Predictions of a model fitted to DFT for possibly hypothetical materials

When ZrS2 monolayer contacted by Mg(0001) is calculated with ML-r2SCAN+rVV10 with HSE06 band edges (remark: this method failed a lab check), the electron barrier is 0.34 eV.
When HfSe2 monolayer contacted by Cu(100) is calculated with ML-r2SCAN+rVV10 with HSE06 band edges (remark: this method failed a lab check), the electron barrier is 0.20 eV.
We ran ML-HSE06 hybrid DFT on NiSrF6 in P-1, #2 and found that its electronic permittivity is 2.92.
When Pt(111) on Zn2V2O7(021) is calculated with ML-r2SCAN+rVV10 with HSE06 band edges (remark: this method failed a lab check), the electron barrier is 0.71 eV.
We ran ML-r2SCAN+rVV10 on GaEuLaCaGeTe3 in P4/mmm, #123 and found that its formation energy is -1.35 eV/atom.
When CuLa2Ge2 in C2/m, #12 is calculated with ML-r2SCAN meta-GGA, the mean linear thermal expansion at 300 K is 12.4 ppm/K.
When a dilute Au solute in V in Fm-3m is calculated with ML-r2SCAN meta-GGA, the heat of solution from its element is -0.67 eV.
When the PdSi(011)/Al(001) interface is calculated with ML-r2SCAN+rVV10 (remark: this method failed a lab check), the work of separation is 2.13 J/m².